# Machine-learning estimates for materials that may not exist (not calculations)

[ML-r²SCAN on a learned potential's paths] Cs2Mo3O10 (space group C2/c), O migration by the vacancy mechanism, charge: -2, path: the easiest: migration barrier = 0.54 eV
[ML-PBEsol] ScFe (space group Cmcm, #63): shear modulus = 38.4 GPa